Properties predicted by machine learning:

According to an ML model of a learned potential, a-Al0.78Si0.22Ox has a ρ of 2.8 g/cm^3.